Neural-network predictions for known or invented materials (not first-principles results)

We ran ML-r2SCAN on SnV<sub>2</sub>Zr<sub>3</sub>Y<sub>6</sub>O<sub>21</sub> (P-1) and found that its estimated direct-gap volume deformation potential a<sub>V</sub> is 1.12 eV.
We ran ML-r2SCAN on NiY<sub>3</sub>N (P3m1) and found that its spin polarization at the Fermi level is 4 %.